# Output of a DFT surrogate for known or invented materials

Q: What does ML-HSE06 + spin-orbit coupling give for GaAs₀.₁₈₇₅P₀.₇₅Sb₀.₀₆₂₅/Hg₀.₁₂₅Mg₀.₈₇₅S (substrate: In₀.₃₇₅Al₀.₆₂₅P(001)) (remark: this method failed a lab check)?
A: The electron barrier from the first layer into the second is -0.2 eV.

Task: estimate the ML-DFT-r2SCAN result for ordered Mg₀.₇₅Hg₀.₂₅O (No. 31) (remark: without LO-TO splitting).
Answer: highest zone-center phonon frequency 577 cm⁻¹

Q: What does ML-DFT-r2SCAN give for Ge₄Li₇Y (No. 29)?
A: The formation energy is -0.5 eV per atom.

Task: estimate the ML-DFT-r2SCAN result for AlInMnS₄ (No. 74).
Answer: shear modulus 35 GPa